# ML estimates for known or invented materials (not simulated directly)

With ML-DFT (r2SCAN), we obtain for B4 Co4 Th1 Y3 [No. 25] a modulus of elasticity in shear of 56 GPa.
With ML-DFT-PBEsol, we obtain for Bi1 Cr1 V1 Zr5 [No. 25] a modulus of elasticity in shear of 35.4 GPa.
Calculations on Ca1 Hf1 Mg1 Sn2 [No. 119] with ML-DFT (r2SCAN) yield a modulus of elasticity in shear of 24.8 GPa.
Calculations on Ba3 Mg2 Np2 O13 Sr3 [No. 72] with ML-r2SCAN+U+rVV10 yield a modulus of elasticity in shear of 58 GPa.